Properties predicted by machine learning for possibly hypothetical materials (not first-principles results):

Calculations on YGa on O-terminated diamond(001) with ML-r²SCAN with HSE06 band edges (remark: this method failed a lab check) yield an electron barrier height of 3.88 eV. Calculations on MgCu2 on AlN(000-1) with ML-r²SCAN with HSE06 band edges (remark: this method failed a lab check) yield an electron barrier height of 2.35 eV.